Surrogate-model predictions

Q: What does ML-estimated r²SCAN+rVV10 give for Fd-3m Si(111) on P21/c BaO2H2(001)?
A: The work of interfacial separation is 1.2 J/m^2.